Machine-learning estimates, not calculations

We ran surrogate HSE06 on the Na interstitial as a nearest neighbour of C at a site normally held by La in A-type La2O3 and found that its complex binding energy with E_F at mid-gap is 0.6 eV. We ran ML-predicted HSE06 on a nearest-neighbor pair of tungsten at a germanium site and boron in place of one germanium atom in rutile GeO2 and found that its fixed-charge binding energy (q = -1) is 0.35 eV. When one C atom in an interstitial position next to Al at a site normally held by Cd in zinc-blende CdTe is calculated with surrogate HSE06, the energy released by the reaction Al_Cd(+1) + C_i(+2) → Al_Cd–C_i(+3) is -0.47 eV. When a nearest-neighbor pair of Zn substituting for Zr and substitutional Se on the O sublattice in monoclinic ZrO2 is calculated with ML-HSE06, the binding energy with the Fermi level at mid-gap is 1.05 eV. We ran ML-predicted HSE06 on Y at a site normally held by Ga as a nearest neighbour of the Mn-on-Ga substitution in wurtzite GaN and found that its binding energy (positive if they attract) (Fermi level at the valence band's top) is 0.22 eV. When the S_O substitutional defect next to a single Sn atom replacing Ti in rutile TiO2 in P42/mnm is calculated with surrogate HSE06, the fixed-charge binding energy for S_O(+2) + Sn_Ti(0) → S_O–Sn_Ti(+2) is -0.1 eV. When the Ta_Mo-W_Mo pair in bulk 2H-MoS2 is calculated with ML-estimated HSE06, the binding energy of the neutral pair is -0.13 eV. We ran surrogate HSE06 on the Si_B-Ta_B complex in h-BN in P63/mmc and found that its fixed-charge binding energy (q = 0) is 1.23 eV. When Al on Si's site next to As on N's site in orthorhombic Si2N2O is calculated with estimated HSE06, the binding energy with pair and constituents neutral is 1.66 eV. When the first-neighbour pair formed by Be occupying one Sc site and the H_i defect in bixbyite Sc2O3 is calculated with ML-predicted HSE06, the pair binding energy at total charge +1 is 0.78 eV. We ran ML-estimated HSE06 on substitutional Sn on the Al site and the C-on-N substitution side by side in 2H-AlN and found that its pair binding energy for a Fermi level at the conduction band's bottom is -0.07 eV. When interstitial nickel beside zinc at a tungsten site in 2H-WSe2 in P63/mmc is calculated with surrogate HSE06, the binding energy of the complex formed via Zn_W(-2) + Ni_i(+1) → Zn_W–Ni_i(-1) is 1.2 eV. We ran ML-estimated HSE06 on the nearest-neighbour configuration of the Li_i defect and Na substituting for Sr in tetragonal SrTiO3 and found that its binding energy (positive if they attract) (Na_Sr(-1) + Li_i(+1) → Na_Sr–Li_i(0)) is 0.11 eV. When a complex of substitutional Fe on the Cu site and Ga occupying one Cu site at nearest-neighbour separation in Cu2O in Pn-3m is calculated with ML-estimated HSE06, the binding energy (positive if they attract) (Fe_Cu(+1) + Ga_Cu(+1) → Fe_Cu–Ga_Cu(+2)) is -0.27 eV. We ran ML-estimated HSE06 on a complex of substitutional Ca on the Hf sublattice and W in place of one Hf atom in HfZrO4 in Pc (an ordered alloy) and found that its association energy for Ca_Hf(-2) + W_Hf(+2) → Ca_Hf–W_Hf(0) is 0.86 eV. We ran estimated HSE06 on Mg on Zr's site next to Y on Zr's site in zircon, ZrSiO4 and found that its energy gain upon Mg_Zr(+1) + Y_Zr(0) → Mg_Zr–Y_Zr(+1) is 0.63 eV.